{"compound": "Pd5B2 deposited on Cd2SeTe (110)", "method": "ML-r2SCAN with HSE06 band edges", "remark": "this method failed a lab check", "hole Schottky barrier [eV]": 1.06}
{"compound": "ScP deposited on 3C-SiC (100)", "method": "ML-r2SCAN with HSE06 band edges", "remark": "this method failed a lab check", "hole Schottky barrier [eV]": 1.74}
{"compound": "ZrVSi on InGaAs2(110)", "method": "ML-r2SCAN with HSE06 band edges", "remark": "this method failed a lab check", "hole Schottky barrier [eV]": 0.67}
{"compound": "HfGa2 deposited on CdS (10-10)", "method": "ML-r2SCAN with HSE06 band edges", "remark": "this method failed a lab check", "hole Schottky barrier [eV]": 2.07}